Calculated results with some random noise added

Compound	Symmetry	Case	Method	Result
β-Ga2O3	-	complex of F replacing an O atom and a H interstitial	approximate HSE06	+2/0 level relative to the VBM 3.76 eV
4H-SiC	P63mc	Be_Si-N_C pair	approximate HSE06	energy gain upon Be_Si(-1) + N_C(+1) → Be_Si–N_C(0) 1.34 eV